Output of a DFT surrogate for materials that may not exist:

When YNi9In2 (P4/mbm) is calculated with ML-r²SCAN, quasi-harmonic to first order, the mean linear thermal expansion coefficient at 300 K from r2SCAN is 12.3 ppm/°C.

We ran ML-r²SCAN+rVV10 on Pt(111) on ThO2(111) (fluorite structure) (remark: this method failed a lab check) and found that its work of separation W_sep is 1.32 J/m^2.

We ran ML-DFT-r2SCAN on amorphous Co55Ta18B27 (remark: a learned potential made the glass) and found that its per-atom formation energy is -0.10 eV/atom.

We ran ML-DFT-r2SCAN on the (120) facet of Y2CoGe (Amm2) and found that its WF is 3.42 eV.